ML estimates for materials that may not exist (not calculations).

compound, symmetry, case, theory, remark, result
bcc Mo, -, dilute Ca dopant, ML-r2SCAN, -, impurity solution energy relative to its pure element 2.86 eV
"a-SiO2/a-HfO2 (oxide layer: 50% Cs + 50% W, 10.9×10¹⁴ cations/cm²)", -, -, ML-r2SCAN, a learned potential made the glass; this method failed a lab check; the HfO2 is largely crystalline, threshold voltage shift -1.230 V
Sc3TePb2O11, #15, -, ML-r2SCANh, -, static dielectric constant κ 24.0
IrMg5Y2Ca8Ba, #47, -, ML-r2SCAN, -, estimated band gap Eg 0.00 eV
NaSb2, Immm, -, ML-r2SCAN, -, ΔEf -0.22 eV per atom
Pt8Fe6Al4Sc, #164, "Sc_Al + Al_Sc antisite pair, charge: 0", ML-r2SCAN, -, formation energy of a pair of neighbouring anti-site defects 0.36 eV
Ti3SiC2/CdSe(000-1), -, -, ML-r2SCAN, -, interfacial energy -1.81 J/m2
CdAg2Ge, #225, -, ML-r2SCAN, -, bare plasma frequency ωpl 7.02 eV
PbFe3As4O14, #14, -, ML-r2SCAN+U, -, conduction-band effective mass 2.02 m₀
WSi2N4 monolayer in contact with Pd(111), -, -, ML-r2SCAN+rVV10 with HSE06 band edges, this method failed a lab check, n-SBH 1.34 eV
HfCaTe2, #123, -, ML-r2SCAN+rVV10, -, estimated band gap Eg 0.00 eV
WPuSrO6, #163, -, ML-r2SCAN, -, valence-band hole effective mass 11.1 m₀
melt-quenched amorphous MgGeAsS (atomic ratio Mg:Ge:As:S = 6:5:48:41), -, -, an ML model of a learned potential, -, ρ_mass 3.40 g/cm³
AlClF4, P21/c, -, ML-r2SCAN, -, shear modulus G 28.5 GPa
Nd2O2Se(01-11) [P-3m1]/CaTe(100) [Fm-3m] interface, -, -, ML-r2SCAN+rVV10 with HSE06 band edges, 4f levels left out, valence band discontinuity ΔEv (positive if higher in the film) -0.93 eV
CsB4O6, #14, -, ML-HSE06, -, estimated band gap Eg 5.11 eV
CaSiO3, #15, "(110) slab, from the bulk band edges", ML-HSE06, -, VBM depth below vacuum 8.11 eV
BiSb3Se6, R3m, -, ML-r2SCAN and r2SCAN+rVV10, -, static dielectric constant κ 113
AlMg2LiS4, #24, -, ML-r2SCAN, -, incompressibility 54 GPa
Pb(111) on LaGaO3(120) (orthorhombic perovskite structure), -, -, ML-r2SCAN+rVV10 with HSE06 band edges, -, n-SBH 2.10 eV
antimonene monolayer in contact with PdBi2, -, -, ML-r2SCAN+rVV10 with HSE06 band edges, this method failed a lab check, n-SBH 0.55 eV
Al6Mg11Ge6O32, #166, -, ML-HSE06, -, estimated band gap Eg 5.43 eV
Y6UGe4Se3, R3, (0001) surface, ML-RPBE, -, OH adsorption energy (RPBE) -1.90 eV
Zr2Ta3Ir, P63/mmc, -, ML-r2SCAN, -, ΔEf -0.41 eV per atom